Estimates for ideal, clean interfaces

compound & method & W_sep [J/m2] \\
\hline
InP(100) (F-43m) on Ge(110) (Fd-3m) & ML-predicted r2SCAN+rVV10 & 2.1 \\